README: all listed values are machine-learned estimates of what the stated method would give and should not be cited as calculations or measurements. Some random noise has been added.

Entry for an interface between CaSi and SiGe(001) containing interstitial Cu (remark: an idealized interface): estimated r2SCAN interface segregation energy = about -1.2 eV.
We consider an overlayer of Ir(111) on Sr-ended SrHfO3(010) (orthorhombic perovskite structure) with Ti at 3/4 monolayer coverage at the buried interface (remark: not checked against measurements), for which the estimated r2SCAN work of separation (relaxed, with the impurity staying on whichever surface gives the lower energy) is 1.49 J/m².
The short answer is that the estimated r2SCAN+rVV10 relaxed separation energy per unit area for NiAl(110) on VB(101) (CrB structure) with 1.3e15 S atoms per square centimetre between them (remark: this method has passed no lab check, and failed one on pairs that react) is 1.9 J/m².
Based on estimated r2SCAN, the bulk-to-interface transfer energy (dopant energy at the best interface site minus that in the semiconductor) for the Al_i defect sitting between the amorphous Al0.8Y0.2O1.5 film and the Ge(001) surface (remark: an idealized interface; a learned potential made the glass) is estimated at about -4.56 eV.
The estimated r2SCAN+rVV10 work of adhesion (energy per area to part the interface into relaxed surfaces, leaving the impurity where the energy is lower) for the Cr(110)/baddeleyite-type HfO2(111) interface after the addition of S at 0.38 monolayer coverage (remark: this method failed a lab check: a work of adhesion's change between two substrates) is 0.5 J/m2.
Question: For a defect pair in silicon with one Pd atom in place of a host Si atom next to an interstitial Pd atom, what is the binding energy (energy released when two neutral defects form a neutral pair) in estimated HSE06? Answer: about 2.0 eV.
The estimated HSE06 result for the association energy (energy released on pairing, with all species neutral) of a single Sc interstitial and Mg occupying one Hf site side by side in HfSiO4 (I41/amd) is 8.39 eV.
Method: estimated HSE06; property: neutral-pair binding energy (positive when the pair is more stable than its separate neutral parts); structure: the nearest-neighbour pair of an extra Ti atom between lattice sites and an interstitial Ag atom in Si3N4 (P63/m); value: 0.40 eV.
